Neural-network predictions.

monolayer phosphorene on graphite | ML-r2SCAN+rVV10 with HSE06 band edges (remark: this method failed a lab check) | n-type barrier height 0.74 eV
Cs2Na2HfO4 [Ibam], O migration by the vacancy mechanism, charge: -2, path: the easiest | ML-r2SCAN on a learned potential's paths | migration energy barrier 0.68 eV
Ba24Ge7O40P (100) surface [I-4m2] | ML-DFT-r2SCAN | surface energy per unit area 0.70 J m-2
SnZrSiO6 [Imma], Sb incorporated on the Sn sublattice | ML-DD-RSH-CAM (remark: further charges may be stable) | transition level ε(+1/0) measured from the VBM 5.26 eV